Estimates from a network trained on simulations:

RbNa2TlI4 in P2/m was studied in ML-r²SCAN shifted to the HSE06 gap + SOC, where its efficiency of an ideal solar cell 0.5 μm thick by direct absorption equals 0.5 %.

trigonal Ba2TeAt2 in P-3m1 was studied in ML-r²SCAN shifted to the HSE06 gap + SOC, where its efficiency of an ideal solar cell 0.5 μm thick by direct absorption equals 4.1 %.

CsRuCl6 in R-3m was studied in ML-r²SCAN+rVV10 shifted to the HSE06 gap, where its efficiency of an ideal solar cell 0.5 μm thick by direct absorption equals 25.5 %.

Within ML-r²SCAN+rVV10 shifted to the HSE06 gap, triclinic Eu3Y4In2Te4Se2O6 in P-1 is found to have an efficiency of an ideal solar cell 0.5 μm thick by direct absorption of 25.0 %.

Within ML-r²SCAN shifted to the HSE06 gap, tetragonal La2OF4 in P42/mnm is found to have an efficiency of an ideal solar cell 0.5 μm thick by direct absorption of 0.0 %.

Within ML-r²SCAN shifted to the HSE06 gap, rhombohedral Rb3Sr3ClO8 in R-3m is found to have an efficiency of an ideal solar cell 0.5 μm thick by direct absorption of 1.1 %.

Within ML-r²SCAN shifted to the HSE06 gap, rhombohedral Zn3Ga2S6 in R3 is found to have an efficiency of an ideal solar cell 0.5 μm thick by direct absorption of 2.7 %.

Within ML-r²SCAN+U+rVV10 shifted to the HSE06 gap, monoclinic Ni5Te4BrClO12 in P2/m is found to have an efficiency of an ideal solar cell 0.5 μm thick by direct absorption of 0.2 %.